ML-r2SCAN meta-GGA predicts that Ba2Ti2PoPtO10 (I4/m, #87) has an electron effective mass of 1.43 m₀.
ML-r2SCAN meta-GGA gives Sr6CaB8O25 (P4/mmm, #123) an electron effective mass of 3.4 m₀.
ML-r2SCAN meta-GGA gives Ba2MgB6C6 (P-3m1) an electron effective mass of 0.42 m₀.
ML-r2SCAN+rVV10 predicts that CsNaAl2Br8 (R-3, #148) has an electron effective mass of 0.38 m₀.
ML-r2SCAN+rVV10 predicts that MgHgTeS4 (P-1) has an electron effective mass of 0.51 m₀.
ML-r2SCAN meta-GGA predicts that AgFe2O2(NO4) (C2/c) has an electron effective mass of 7.0 m₀.
ML-r2SCAN meta-GGA predicts that BaB2Si2O7(OH)2·H2O (Cmcm) has an electron effective mass of 0.52 m₀.
ML-r2SCAN meta-GGA gives SiB24C (P-4n2, #118) an electron effective mass of 0.62 m₀.
ML-r2SCAN meta-GGA predicts that La2MgHfO6 (R-3) has an electron effective mass of 4.4 m₀.
ML-r2SCAN+rVV10 gives Nb3SBr3F4 (P3m1, #156) an electron effective mass of 5.3 m₀.
ML-r2SCAN+rVV10 gives C12H13NO6 (P2_1, #4) an electron effective mass of 8.9 m₀.
ML-r2SCAN+rVV10 predicts that Fr4K3Rb2Ag9P6 (P-3m1, #164) has an electron effective mass of 0.34 m₀.
ML-r2SCAN+rVV10 predicts that TaP4S4Cl5 (P-1, #2) has an electron effective mass of 8.5 m₀.
ML-r2SCAN+U gives K2MgMnF6 (P4/mmm, #123) an electron effective mass of 0.55 m₀.
ML-r2SCAN meta-GGA gives NaSr2IO6 (C2/m, #12) an electron effective mass of 0.57 m₀.
ML-r2SCAN meta-GGA predicts that Tl3Ag6Ge6PdF24 (R3) has an electron effective mass of 10.0 m₀.
ML-r2SCAN+rVV10 predicts that RuC4O4 (Ibam) has an electron effective mass of 2.76 m₀.
ML-r2SCAN meta-GGA predicts that BaAgAuTe2 (Cmme) has an electron effective mass of 0.37 m₀.
ML-r2SCAN+U gives Ni(VO)2(KO4)2 (P2_1/c, #14) an electron effective mass of 22.8 m₀.
ML-r2SCAN+rVV10 predicts that C16H21N3 (Pca21) has an electron effective mass of 5.3 m₀.
ML-r2SCAN meta-GGA predicts that ZnSi2B12 (Pnma) has an electron effective mass of 0.63 m₀.
ML-r2SCAN+rVV10 predicts that Ge16H13Cl4B (P-1, #2) has an electron effective mass of 0.58 m₀.
ML-r2SCAN meta-GGA predicts that Cs2Ba2Ca4As4O17 (P-1, #2) has an electron effective mass of 0.49 m₀.
ML-r2SCAN+rVV10 predicts that C9H16B9FeAs2 (P-1) has an electron effective mass of 10.2 m₀.
ML-r2SCAN+rVV10 predicts that C17H12O2 (P-1, #2) has an electron effective mass of 6.4 m₀.
ML-r2SCAN+rVV10 gives Cs4Ag2AsSb (Amm2) an electron effective mass of 0.44 m₀.
ML-r2SCAN+rVV10 predicts that ZrGe2BiBrF16 (Pmc2_1, #26) has an electron effective mass of 2.50 m₀.
ML-r2SCAN meta-GGA gives PbBi4O7 (Pmn2_1, #31) an electron effective mass of 0.64 m₀.
ML-r2SCAN+rVV10 gives ZnSn2SiO5 (I4mm, #107) an electron effective mass of 0.53 m₀.
ML-r2SCAN meta-GGA gives LiZnBe3F9 (P-6c2, #188) an electron effective mass of 0.71 m₀.
ML-r2SCAN meta-GGA predicts that KAu3Te2 (C2/m, #12) has an electron effective mass of 0.220 m₀.
ML-r2SCAN meta-GGA gives DyAl2O4Br (P-1, #2) an electron effective mass of 0.53 m₀.